Q: What does ML-DFT-r2SCAN give for the amorphous SiO2/HfO2 interface modified by an oxide layer of 50 at.% Lu and 50 at.% Mg on a cation basis (remark: a learned potential made the glass; this method failed a lab check; the HfO2 is largely crystalline)?
A: The threshold shift is -0.292 V.